Output of a DFT surrogate for materials that may not exist (not first-principles results)

Calculations on a-W₀.₄₆Si₀.₃₈Ca₀.₁₆Ox with ML-r2SCAN+rVV10 (remark: a learned potential made the glass) yield an energy of formation from the elements of -2.62 eV atom⁻¹. Calculations on a-Si₀.₈₂B₀.₁Ti₀.₀₈ with ML-r2SCAN meta-GGA (remark: a learned potential made the glass) yield an energy of formation from the elements of 0.21 eV atom⁻¹. With ML-r2SCAN+rVV10, we obtain for a-Ge₀.₅₈Ta₀.₂₉Sr₀.₁₃Ox (remark: a learned potential made the glass) an energy of formation from the elements of -2.34 eV atom⁻¹. With ML-r2SCAN+rVV10, we obtain for amorphous Zn52Sn30Y18 oxide (remark: a learned potential made the glass) an energy of formation from the elements of -2.06 eV atom⁻¹. Calculations on a-B₀.₄₇N₀.₂₃H₀.₁₇S₀.₁₃ (density 2.488 g/cm³) with ML-r2SCAN+rVV10 (remark: a learned potential made the glass) yield an energy of formation from the elements of -0.46 eV atom⁻¹. With ML-r2SCAN+rVV10, we obtain for a-Zn₀.₄Si₀.₃₄W₀.₁₆In₀.₁Ox (remark: a learned potential made the glass) an energy of formation from the elements of -2.27 eV atom⁻¹. With ML-r2SCAN+rVV10, we obtain for amorphous Nb33Hf26Co25Si16 oxide (remark: a learned potential made the glass) an energy of formation from the elements of -2.93 eV atom⁻¹. With ML-r2SCAN+rVV10, we obtain for a-SnTiOx (Sn:Ti = 76:24) (remark: a learned potential made the glass) an energy of formation from the elements of -2.11 eV atom⁻¹. With ML-r2SCAN meta-GGA, we obtain for amorphous Zr59La20Ta11Hf10 (remark: a learned potential made the glass) an energy of formation from the elements of 0.18 eV atom⁻¹. With ML-r2SCAN meta-GGA, we obtain for a-N₀.₈₂Fe₀.₁₈ (remark: a learned potential made the glass) an energy of formation from the elements of -0.03 eV atom⁻¹. With ML-r2SCAN+rVV10, we obtain for a-B₀.₃₂Si₀.₃₁H₀.₂₆Co₀.₁₁ (density 1.856 g/cm³) (remark: a learned potential made the glass) an energy of formation from the elements of 0.10 eV atom⁻¹. With ML-r2SCAN+rVV10, we obtain for a-SiH (atomic ratio Si:H = 59:41, density 1.953 g/cm³) (remark: a learned potential made the glass) an energy of formation from the elements of 0.20 eV atom⁻¹. With ML-r2SCAN+rVV10, we obtain for amorphous Ta64Zr13Nb12Al11 oxide (remark: a learned potential made the glass) an energy of formation from the elements of -3.09 eV atom⁻¹. With ML-r2SCAN+rVV10, we obtain for amorphous Al41Ni30Hf29 oxynitride with 16% N (remark: a learned potential made the glass) an energy of formation from the elements of -2.74 eV atom⁻¹. With ML-r2SCAN+rVV10, we obtain for a-Si₀.₅₄B₀.₄₄Ti₀.₀₂Ox (remark: a learned potential made the glass) an energy of formation from the elements of -2.81 eV atom⁻¹. Calculations on amorphous Al77Sc14Ti9 oxide with ML-r2SCAN+rVV10 (remark: a learned potential made the glass) yield an energy of formation from the elements of -3.32 eV atom⁻¹.